| Compound | Theory | Remark | Vth shift [V] |
|---|---|---|---|
| amorphous SiO2/HfO2 gate stack with 50% Ca–50% Ge oxide dipole layer | ML-DFT (r2SCAN) | a learned potential made the glass; this method failed a lab check; the HfO2 is largely crystalline | -0.47 |
| amorphous SiO2/HfO2 gate stack with 50% Dy–50% Ca oxide dipole layer | ML-DFT (r2SCAN) | a learned potential made the glass; this method failed a lab check; the HfO2 is largely crystalline | -0.67 |
| amorphous SiO2/HfO2 gate stack with 50% La–50% W oxide dipole layer | ML-DFT (r2SCAN) | a learned potential made the glass; this method failed a lab check; the HfO2 is largely crystalline | -0.42 |
| amorphous SiO2/HfO2 with an oxide layer of 75% Dy and 25% U | ML-DFT (r2SCAN) | a learned potential made the glass; this method failed a lab check; the HfO2 is largely crystalline | -0.26 |
| amorphous SiO2/HfO2 gate stack with 75% Li–25% Pa oxide dipole layer | ML-DFT (r2SCAN) | a learned potential made the glass; this method failed a lab check; the HfO2 is largely crystalline | -0.79 |
| a-SiO2/CeO_x/a-HfO2 (3.6×10¹⁴ Ce atoms/cm² in the interlayer) | ML-DFT (r2SCAN) | a learned potential made the glass; this method failed a lab check; the HfO2 is largely crystalline | -0.49 |
| amorphous SiO2/HfO2 with an oxide layer of 75% P and 25% B | ML-DFT (r2SCAN) | a learned potential made the glass; this method failed a lab check; the HfO2 is largely crystalline | -0.43 |
| amorphous SiO2/HfO2 with an oxide layer of 75% Sm and 25% V | ML-DFT (r2SCAN) | a learned potential made the glass; this method failed a lab check; the HfO2 is largely crystalline | -0.38 |
| a-SiO2/GeO_x/a-HfO2 (10.9×10¹⁴ Ge atoms/cm² in the interlayer) | ML-DFT (r2SCAN) | a learned potential made the glass; this method failed a lab check; the HfO2 is largely crystalline | -0.06 |
| amorphous SiO2/HfO2 gate stack with 50% U–50% Zr oxide dipole layer | ML-DFT (r2SCAN) | a learned potential made the glass; this method failed a lab check; the HfO2 is largely crystalline | -0.17 |
| amorphous SiO2/HfO2 with an oxide layer of 75% Al and 25% Rb | ML-DFT (r2SCAN) | a learned potential made the glass; this method failed a lab check; the HfO2 is largely crystalline | -0.57 |
| amorphous SiO2/HfO2 gate stack with 75% P–25% Sm oxide dipole layer | ML-DFT (r2SCAN) | a learned potential made the glass; this method failed a lab check; the HfO2 is largely crystalline | -0.46 |
| amorphous SiO2/HfO2 gate stack with 50% Eu–50% Pr oxide dipole layer | ML-DFT (r2SCAN) | a learned potential made the glass; this method failed a lab check; the HfO2 is largely crystalline | -0.53 |
| amorphous SiO2/HfO2 gate stack with 75% Na–25% B oxide dipole layer | ML-DFT (r2SCAN) | a learned potential made the glass; this method failed a lab check; the HfO2 is largely crystalline | -1.37 |
| amorphous SiO2/HfO2 gate stack with 50% Sr–50% Th oxide dipole layer | ML-DFT (r2SCAN) | a learned potential made the glass; this method failed a lab check; the HfO2 is largely crystalline | -0.80 |
| (P,V)Ox-inserted amorphous SiO2/HfO2 at a cation dose of 10.9×10¹⁴ cm⁻² (50% P, 50% V) | ML-DFT (r2SCAN) | a learned potential made the glass; this method failed a lab check; the HfO2 is largely crystalline | -0.39 |
| a-SiO2/BO_x/a-HfO2 (3.6×10¹⁴ B atoms/cm² in the interlayer) | ML-DFT (r2SCAN) | a learned potential made the glass; this method failed a lab check; the HfO2 is largely crystalline | -0.14 |
| amorphous SiO2/HfO2 gate stack with 75% Eu–25% Cs oxide dipole layer | ML-DFT (r2SCAN) | a learned potential made the glass; this method failed a lab check; the HfO2 is largely crystalline | -0.82 |
| amorphous SiO2/HfO2 gate stack with 75% Nd–25% Sc oxide dipole layer | ML-DFT (r2SCAN) | a learned potential made the glass; this method failed a lab check; the HfO2 is largely crystalline | -0.49 |
| amorphous SiO2/HfO2 gate stack with 75% Po–25% Tl oxide dipole layer | ML-DFT (r2SCAN) | a learned potential made the glass; this method failed a lab check; the HfO2 is largely crystalline | -0.92 |
| amorphous SiO2/HfO2 with an oxide layer of 75% Lu and 25% Ta | ML-DFT (r2SCAN) | a learned potential made the glass; this method failed a lab check; the HfO2 is largely crystalline | -0.14 |
| amorphous SiO2/HfO2 gate stack with 50% Nb–50% W oxide dipole layer | ML-DFT (r2SCAN) | a learned potential made the glass; this method failed a lab check; the HfO2 is largely crystalline | -0.22 |
| amorphous SiO2/HfO2 with an oxide layer of Rb | ML-DFT (r2SCAN) | a learned potential made the glass; this method failed a lab check; the HfO2 is largely crystalline | -2.19 |
| amorphous SiO2/HfO2 with an oxide layer of 75% Tb and 25% V | ML-DFT (r2SCAN) | a learned potential made the glass; this method failed a lab check; the HfO2 is largely crystalline | -0.31 |
| amorphous SiO2/HfO2 with an oxide layer of 75% Tb and 25% Ba | ML-DFT (r2SCAN) | a learned potential made the glass; this method failed a lab check; the HfO2 is largely crystalline | -0.72 |
| amorphous SiO2/HfO2 gate stack with 75% Dy–25% Ge oxide dipole layer | ML-DFT (r2SCAN) | a learned potential made the glass; this method failed a lab check; the HfO2 is largely crystalline | -0.31 |
| amorphous SiO2/HfO2 gate stack with 75% P–25% Ga oxide dipole layer | ML-DFT (r2SCAN) | a learned potential made the glass; this method failed a lab check; the HfO2 is largely crystalline | -0.30 |
| amorphous SiO2/HfO2 gate stack with 75% U–25% Tl oxide dipole layer | ML-DFT (r2SCAN) | a learned potential made the glass; this method failed a lab check; the HfO2 is largely crystalline | -0.40 |
| amorphous SiO2/HfO2 gate stack with 75% Ga–25% B oxide dipole layer | ML-DFT (r2SCAN) | a learned potential made the glass; this method failed a lab check; the HfO2 is largely crystalline | 0.10 |
| amorphous SiO2/HfO2 with an oxide layer of 75% Te and 25% Y | ML-DFT (r2SCAN) | a learned potential made the glass; this method failed a lab check; the HfO2 is largely crystalline | -0.69 |
| amorphous SiO2/HfO2 gate stack with 75% B–25% Tl oxide dipole layer | ML-DFT (r2SCAN) | a learned potential made the glass; this method failed a lab check; the HfO2 is largely crystalline | -0.65 |
| amorphous SiO2/HfO2 gate stack with 75% V–25% Mg oxide dipole layer | ML-DFT (r2SCAN) | a learned potential made the glass; this method failed a lab check; the HfO2 is largely crystalline | -0.20 |